Estimated by a model fitted to DFT

Fm-3m K2Se(110) on F-43m HoNiSb(110)
functional: ML-r²SCAN+rVV10
interfacial work of separation: 0.88 J/m²

Ni$_3$Si(100) deposited on SiTe$_2$(10$\bar{1}$0)
functional: ML-r²SCAN+rVV10
interfacial work of separation: 2.74 J/m²

MnAl(201) deposited on Sm$_2$O$_2$S(0001)
functional: ML-r²SCAN+rVV10
remark: this method failed a lab check: work of separation
interfacial work of separation: 1.52 J/m²

fcc Co(100) deposited on Cr$_3$C$_2$(101)
functional: ML-r²SCAN+rVV10
interfacial work of separation: 4.46 J/m²

AlP(110) deposited on HfSe$_3$(001)
functional: ML-r²SCAN+rVV10
interfacial work of separation: 0.36 J/m²

Fe$_3$Al(100) deposited on NaCl(100)
functional: ML-r²SCAN+rVV10
remark: this method failed a lab check: work of separation
interfacial work of separation: 0.5 J/m²

Sr(111)/MoO$_2$($\bar{1}$01) (tugarinovite structure) interface
functional: ML-r²SCAN+rVV10
remark: this method has passed no lab check, and failed one on pairs that react
interfacial work of separation: 2.39 J/m²

Er(10$\bar{1}$0) deposited on Ho(10$\bar{1}$1)
functional: ML-r²SCAN+rVV10
interfacial work of separation: 2.29 J/m²